Surrogate-model predictions

Diffusion of the Lu(C)-Vac(C) complex in 3C-SiC [F-43m] (charge state -1) was studied in surrogate DFT (r2SCAN), where its migration barrier equals 5.13 eV.
A defect pair of an O vacancy defect and a N substitutional on O in baddeleyite-type HfO2 was studied in ML-predicted hybrid DFT (HSE06) (remark: shallow levels aren't counted), where its (1−/0) thermodynamic transition level above the valence band edge equals 4.38 eV.